# Predictions of a model fitted to DFT for materials that may not exist (not simulated directly)

Ga4H4Al2Br6N2 in P21/c by ML-r²SCAN+SOC => valence spin splitting coefficient α 0.0000 eV Å